Estimates, from a fitted model

# ML-estimated dielectric constant; ML-estimated Debye temperature Θ_D [K]
LiMo3NO11, 12 314
Rb2CaCrO5, 8 287
K2Na2B10O17, 5.3 459
GeBi2B2O8 (Pbcn, orthorhombic), 21 400
Lu2CN1.8S0.2O2, 11 294
Ba2EuTaO6, 36 359
Ba2Mg0.92Zn0.08WO6, 19 413
Mn3O8Sn, 19 643
KGaTe2O6, 11 279
PdSn0.71Ti0.29O3, 21 444
Ag2BaO4, 11 278
TeBInO6, 10 454
Ti3SnO8, 47 692
La0.77Ba0.23CoO3, 23 427
SrBAsO5, 9 480
GdTiNbO6, 31 473